NbV3P6O24 (P4) was studied in ML-r²SCAN+U, where its effective mass of a hole (m*h) equals 20 m_0.
monolayer BiOBr on Fe(100) was studied in ML-r²SCAN+rVV10, where its work of adhesion W_adh for rigid separation equals 0.6 J/m².
Within ML-r²SCAN+rVV10 with HSE06 band edges, the interface between Pt3Sn(111) and corundum-type gallium oxide (01−12) is found to have an electron barrier height of 1.7 eV.
a stack with a mixed oxide of europium (75%) and germanium (25%) between amorphous SiO2 and amorphous HfO2 was studied in ML-DFT-r2SCAN (remark: a learned potential made the glass; this method failed a lab check; the HfO2 is largely crystalline), where its ΔVth equals -0.36 V.
Within ML-r²SCAN+rVV10 with HSE06 band edges, cubic gadolinium oxide (110) grown on cubic carbon(111) (remark: 4f levels left out) is found to have a valence band offset of the film with respect to the substrate of -0.8 eV.
PbFCl-type lanthanum fluorosulfide (101) grown on tetragonal lanthanum oxybromide (001) was studied in ML-r²SCAN+rVV10 with HSE06 band edges, where its valence band offset of the film with respect to the substrate equals 1.4 eV.
the interface between titanium nitride (001) and beryllium aluminate (101) was studied in ML-r²SCAN+rVV10 (remark: this method failed a lab check), where its interfacial cleavage energy equals 1.3 J/m².
Within ML-r²SCAN+rVV10, the (120) surface of CdBeS2 (Pna21) is found to have a surface energy per unit area of 0.6 J/m².
Interstitial Li in Ge(TeO3)2 (P21/c) was studied in ML-r²SCAN with HSE06 band edges (remark: further charges may be stable), where its trap level Et − Ev (+/0) equals 4.0 eV.
Within ML-r²SCAN+rVV10, ZnAs2F12 (P-1) is found to have an effective mass of a hole (m*h) of 17 m_0.
Within ML-r²SCAN+rVV10, SnGe2As3 (C2/m) is found to have an effective mass of a hole (m*h) of 0.4 m_0.
Within ML-DFT-r2SCAN, Ti4BaO9 (Pmmn) is found to have a K0 of 142 GPa.
The (11-20) surface of Ge2SeO3 (P3m1) was studied in an ML model of the study of adsorption in HSE06 (starting from r²SCAN's structures), where its ΔE_ads(CO) at the HSE06 level equals -0.6 eV.
Within ML-r²SCAN+rVV10, the (100) surface of Al5SbP4 (I-4) is found to have a surface energy per unit area of 1.2 J/m².
Within ML-DFT-r2SCAN, amorphous Ni47Nb24Zr23B6 (remark: a learned potential made the glass; the modulus is about 15% above a fully relaxed glass's) is found to have a Young's modulus of 111 GPa.
PbFCl-type lanthanum fluorosulfide (101) grown on cuprite cuprous oxide (111) was studied in ML-r²SCAN+rVV10 with HSE06 band edges, where its valence band offset of the film with respect to the substrate equals -1.2 eV.